Estimated by a model fitted to DFT

Formula; Symmetry; System; Functional; Remark; Transition level above valence band (+3/+2) [eV]
monoclinic HfO2; P21/c; Nb on Hf's site next to interstitial vanadium (V, which isn't a vacancy); ML-predicted HSE06; shallow levels aren't counted; 2.86